Estimates from a network trained on simulations for possibly hypothetical materials.

Q: What does ML-HSE06 + spin-orbit coupling give for In0.25Ga0.75As0.125Sb0.875/Zn0.3125Mg0.6875Se0.4375Te0.5625 on GaSb(001) (remark: this method failed a lab check)?
A: The VBM of In0.25Ga0.75As0.125Sb0.875 relative to Zn0.3125Mg0.6875Se0.4375Te0.5625 is 1.45 eV.

Task: estimate the ML-HSE06 + spin-orbit coupling result for the interface of Ge0.84375Si0.15625 with Si, pseudomorphic on Si0.1875Ge0.8125(001) (remark: this method failed a lab check).
Answer: VBM of Si0.15625Ge0.84375 relative to Si 0.46 eV

Task: estimate the ML-HSE06 + spin-orbit coupling result for InP/ZnTe on GaSb(001) (remark: this method failed a lab check).
Answer: VBM of InP relative to ZnTe -0.18 eV

Task: estimate the ML-HSE06 + spin-orbit coupling result for the interface of AlSb0.8125P0.1875 with In0.625Al0.375As0.625Sb0.375, pseudomorphic on InAs(110) (remark: this method failed a lab check).
Answer: VBM of AlP0.1875Sb0.8125 relative to In0.625Al0.375As0.625Sb0.375 -0.05 eV

Q: What does ML-HSE06 + spin-orbit coupling give for the interface of ZnTe0.625Se0.375 with In0.4375Al0.5625As0.3125P0.1875Sb0.5, pseudomorphic on In0.4375Al0.5625As(001) (remark: this method failed a lab check)?
A: The VBM of ZnSe0.375Te0.625 relative to In0.4375Al0.5625As0.3125P0.1875Sb0.5 is -0.51 eV.

Task: estimate the ML-HSE06 + spin-orbit coupling result for the interface of In0.625Al0.375As0.6875P0.3125 with Ga0.6875In0.3125As, pseudomorphic on InP(001) (remark: this method failed a lab check).
Answer: VBM of In0.625Al0.375As0.6875P0.3125 relative to In0.3125Ga0.6875As -0.37 eV

Task: estimate the ML-HSE06 + spin-orbit coupling result for the interface of In0.75Ga0.25As0.8125Sb0.1875 with GaSb0.8125As0.1875, pseudomorphic on InAs(110) (remark: this method failed a lab check).
Answer: VBM of In0.75Ga0.25As0.8125Sb0.1875 relative to GaAs0.1875Sb0.8125 -0.37 eV

Task: estimate the ML-HSE06 + spin-orbit coupling result for the interface of Ga0.5In0.5P with GaAs0.625P0.3125Sb0.0625, pseudomorphic on Al0.5Ga0.5As(001) (remark: this method failed a lab check).
Answer: VBM of In0.5Ga0.5P relative to GaAs0.625P0.3125Sb0.0625 -0.46 eV

Q: What does ML-HSE06 + spin-orbit coupling give for MgS0.375Te0.625/In0.125Ga0.875Sb on AlSb(001) (remark: this method failed a lab check)?
A: The VBM of MgS0.375Te0.625 relative to In0.125Ga0.875Sb is -1.61 eV.

Task: estimate the ML-HSE06 + spin-orbit coupling result for the interface of In0.75Al0.1875Ga0.0625As0.75Sb0.25 with In0.1875Al0.8125As0.1875Sb0.8125, pseudomorphic on In0.625Al0.375As(001) (remark: this method failed a lab check).
Answer: VBM of In0.75Al0.1875Ga0.0625As0.75Sb0.25 relative to In0.1875Al0.8125As0.1875Sb0.8125 -0.12 eV

Q: What does ML-HSE06 + spin-orbit coupling give for the interface of ZnTe0.5S0.5 with GaP0.75As0.25, pseudomorphic on ZnSe(001) (remark: this method failed a lab check)?
A: The VBM of ZnS0.5Te0.5 relative to GaAs0.25P0.75 is -0.15 eV.

Q: What does ML-HSE06 + spin-orbit coupling give for the interface of Ga0.5625In0.4375As with AlSb, pseudomorphic on InP(001) (remark: this method failed a lab check)?
A: The VBM of In0.4375Ga0.5625As relative to AlSb is -0.41 eV.

Task: estimate the ML-HSE06 + spin-orbit coupling result for the interface of GaP0.125As0.875 with AlSb0.5As0.5, pseudomorphic on GaAs(110) (remark: this method failed a lab check).
Answer: VBM of GaAs0.875P0.125 relative to AlAs0.5Sb0.5 -0.30 eV

Task: estimate the ML-HSE06 + spin-orbit coupling result for the interface of Ga0.125In0.875P with Al0.875In0.125As, pseudomorphic on AlAs0.0625P0.9375(001) (remark: this method failed a lab check).
Answer: VBM of In0.875Ga0.125P relative to In0.125Al0.875As 0.07 eV

Q: What does ML-HSE06 + spin-orbit coupling give for Sn/Si0.96875Ge0.03125 on Si0.1875Ge0.8125(001) (remark: this method failed a lab check)?
A: The VBM of Sn relative to Si0.96875Ge0.03125 is 0.75 eV.

Task: estimate the ML-HSE06 + spin-orbit coupling result for the interface of Cd0.4375Zn0.5625Se with Hg0.375Zn0.125Mg0.5S, pseudomorphic on ZnS0.4375Te0.5625(001) (remark: this method failed a lab check).
Answer: VBM of Zn0.5625Cd0.4375Se relative to Hg0.375Zn0.125Mg0.5S 0.64 eV

Task: estimate the ML-HSE06 + spin-orbit coupling result for the interface of Ge0.875Si0.125 with GaSb0.5P0.5, pseudomorphic on Ge(110) (remark: this method failed a lab check).
Answer: VBM of Si0.125Ge0.875 relative to GaP0.5Sb0.5 0.11 eV

Task: estimate the ML-HSE06 + spin-orbit coupling result for the interface of Ge0.71875Si0.28125 with Ge0.53125Si0.46875, pseudomorphic on Ge(001) (remark: this method failed a lab check).
Answer: VBM of Si0.28125Ge0.71875 relative to Si0.46875Ge0.53125 0.10 eV

Task: estimate the ML-HSE06 + spin-orbit coupling result for the interface of MgSe with InP, pseudomorphic on AlAs0.625P0.375(001) (remark: this method failed a lab check).
Answer: VBM of MgSe relative to InP -1.41 eV

Task: estimate the ML-HSE06 + spin-orbit coupling result for the interface of Al0.125Ga0.875As0.5625P0.4375 with Al0.5In0.5P, pseudomorphic on GaAs(001) (remark: this method failed a lab check).
Answer: VBM of Al0.125Ga0.875As0.5625P0.4375 relative to In0.5Al0.5P 0.56 eV

Task: estimate the ML-HSE06 + spin-orbit coupling result for InAs0.0625P0.9375/In0.5625Al0.4375As0.5P0.5 on InAs0.0625P0.9375(110) (remark: this method failed a lab check).
Answer: VBM of InAs0.0625P0.9375 relative to In0.5625Al0.4375As0.5P0.5 -0.03 eV

Q: What does ML-HSE06 + spin-orbit coupling give for the interface of Ge0.25Si0.75 with Ga0.5625Al0.4375As, pseudomorphic on Ge(001) (remark: this method failed a lab check)?
A: The VBM of Si0.75Ge0.25 relative to Al0.4375Ga0.5625As is 0.30 eV.

Task: estimate the ML-HSE06 + spin-orbit coupling result for the interface of Al0.0625In0.9375P with Zn0.125Cd0.4375Mg0.4375S, pseudomorphic on GaP(001) (remark: this method failed a lab check).
Answer: VBM of In0.9375Al0.0625P relative to Zn0.125Cd0.4375Mg0.4375S 1.52 eV

Task: estimate the ML-HSE06 + spin-orbit coupling result for the interface of AlP0.1875As0.8125 with In0.3125Al0.25Ga0.4375As, pseudomorphic on GaSb(001) (remark: this method failed a lab check).
Answer: VBM of AlAs0.8125P0.1875 relative to In0.3125Al0.25Ga0.4375As -0.32 eV

Task: estimate the ML-HSE06 + spin-orbit coupling result for the interface of AlP with Al0.8125Ga0.1875As0.6875Sb0.3125, pseudomorphic on InP(001) (remark: this method failed a lab check).
Answer: VBM of AlP relative to Al0.8125Ga0.1875As0.6875Sb0.3125 -0.62 eV

Task: estimate the ML-HSE06 + spin-orbit coupling result for Hg0.5Cd0.5Te/Hg0.5625Cd0.4375Te on MgTe(110) (remark: this method failed a lab check).
Answer: VBM of Hg0.5Cd0.5Te relative to Hg0.5625Cd0.4375Te -0.03 eV

Q: What does ML-HSE06 + spin-orbit coupling give for CdS/In0.4375Ga0.5625As0.75P0.25 on InP(001) (remark: this method failed a lab check)?
A: The VBM of CdS relative to In0.4375Ga0.5625As0.75P0.25 is -1.32 eV.

Task: estimate the ML-HSE06 + spin-orbit coupling result for the interface of Ga0.0625In0.9375As with In0.625Al0.375As0.75P0.25, pseudomorphic on Ge(110) (remark: this method failed a lab check).
Answer: VBM of In0.9375Ga0.0625As relative to In0.625Al0.375As0.75P0.25 0.46 eV

Q: What does ML-HSE06 + spin-orbit coupling give for the interface of Zn0.125Mg0.875S0.25Te0.75 with In0.6875Al0.125Ga0.1875As0.1875P0.8125, pseudomorphic on CdSe(110) (remark: this method failed a lab check)?
A: The VBM of Zn0.125Mg0.875S0.25Te0.75 relative to In0.6875Al0.125Ga0.1875As0.1875P0.8125 is -0.57 eV.

Task: estimate the ML-HSE06 + spin-orbit coupling result for the interface of InP with In0.5Al0.125Ga0.375As, pseudomorphic on InP(001) (remark: this method failed a lab check).
Answer: VBM of InP relative to In0.5Al0.125Ga0.375As -0.38 eV

Q: What does ML-HSE06 + spin-orbit coupling give for the interface of GaAs with Al0.4375Ga0.5625As0.6875P0.3125, pseudomorphic on Al0.6875Ga0.3125As(001) (remark: this method failed a lab check)?
A: The VBM of GaAs relative to Al0.4375Ga0.5625As0.6875P0.3125 is 0.35 eV.

Task: estimate the ML-HSE06 + spin-orbit coupling result for the interface of Ga0.625In0.375P with Al0.8125In0.1875P, pseudomorphic on GaAs(001) (remark: this method failed a lab check).
Answer: VBM of In0.375Ga0.625P relative to In0.1875Al0.8125P 0.39 eV